# Predictions of a model fitted to DFT for possibly hypothetical materials

Within ML-RPBE, the Mn2Pd5La (041) surface [#55] is found to have a RPBE adsorption energy of O of -0.3 eV.

the AgNb3S6 (10-10) surface [#193] was studied in an ML model of the study of adsorption in HSE06 (starting from r2SCAN's structures), where its NH3 adsorption energy (HSE06) equals -1.3 eV.

the Ni5AlAs (112) surface [#123] was studied in ML-r²SCAN, where its adsorption energy E_ads of S at the r2SCAN level equals -2.2 eV.

the Y8CN3 (01-12) surface [#166] was studied in an ML model of the study of adsorption in HSE06 (starting from r2SCAN's structures), where its H adsorption energy (HSE06) equals -1.2 eV.

the LaInO3 (121) surface [#62] was studied in an ML model of the study of adsorption in HSE06 (starting from r2SCAN's structures), where its H adsorption energy (HSE06) equals -0.5 eV.

Within ML-RPBE, the Cu3Fe4AuO8 (11-23) surface [#166] is found to have a *CO adsorption energy ΔE from RPBE of -0.8 eV.

Within ML-RPBE, the S8Zn3 (10-11) surface [#166] is found to have a *CO adsorption energy ΔE from RPBE of -0.4 eV.

The (1-10) surface of Ta3Nb6W [P21/m] was studied in ML-RPBE, where its RPBE adsorption energy of C equals 0.7 eV.

Within an ML model of the study of adsorption in HSE06+D4 (starting from r2SCAN's structures), the NaMgScTeSe2 (01-12) surface [#160] is found to have an energy of adsorption of CO from the D4-corrected HSE06 hybrid functional of -0.7 eV.

Within an ML model of the study of adsorption in HSE06 (starting from r2SCAN's structures), the YMg2Au4Zn (10-11) surface [#166] is found to have a S adsorption energy (HSE06) of -1.8 eV.

Within an ML model of the study of adsorption in HSE06+D4 (starting from r2SCAN's structures), the (10-10) surface of CuGa [P63/mmc] is found to have an energy change on nitrogen adsorption using the HSE06 hybrid functional with Grimme's D4 dispersion of 1.2 eV.

The (201) surface of LiCa6Mg4ScS12 [C2] was studied in ML-RPBE, where its *HCOO adsorption energy ΔE from RPBE equals -0.4 eV.